# Predictions of a model fitted to DFT for real and hypothetical materials

According to ML-DFT (r2SCAN), Mg2PtNpO8 [Cmmm, No. 65] has a predicted energy band gap of 0.00 eV.
At the ML-DFT (r2SCAN) level, a film of crystalline Ti3Si on a-Al2O3, with 2 O/nm² at the interface (remark: a learned potential made the glass; this method failed a lab check) shows a Φm,eff of 3.77 eV.